KNbO3/KNb0.75Ta0.25O3 heterostructure, (001) orientation, at the in-plane lattice constant of PbZr0.5Ge0.5O3 by an ML model of a dielectric-dependent hybrid + spin-orbit coupling (remark: this method failed a lab check) => electron barrier from the first layer into the second 0.04 eV